Surrogate-model predictions

Task: estimate the surrogate HSE06 result for the complex formed by a substitutional lutetium impurity at the hafnium site and the carbon interstitial (Lu$_{Hf}$–C$_{i}$) in baddeleyite-type hafnium oxide.
Answer: pairing energy ((Lu$_{Hf}$-C$_{i}$)′′′ from Lu$_{Hf}$′ + C$_{i}$′′, positive means attraction) -0.2 eV

Q: What does ML-HSE06 give for the complex formed by a substitutional calcium impurity at the zirconium site and a substitutional nitrogen impurity at the oxygen site (CaZr–NO) in ordered Hf$_{0.5}$Zr$_{0.5}$O$_2$ (#7) (ordered alloy)?
A: The pairing energy ((Ca$_{Zr}$-N$_{O}$)$^{•}$ from Ca$_{Zr}$′′ + N$_{O}^{•••}$, positive means attraction) is 1.56 eV.

Task: estimate the surrogate HSE06 result for Be on Si's site next to interstitial H in ZrSiO4 (I41/amd).
Answer: pairing energy ((Be$_{Si}$-H$_{i}$)′′′ from Be$_{Si}$′′ + H$_{i}$′, positive means attraction) -0.68 eV

Q: What does surrogate HSE06 give for the complex formed by a substitutional silicon impurity at the titanium site and the oxygen vacancy (SiTi–VO) in anatase titanium dioxide?
A: The pairing energy ((Si$_{Ti}$-V$_{O}$)$^{••}$ from Si$_{Ti}^{×}$ + V$_{O}^{••}$, positive means attraction) is 0.28 eV.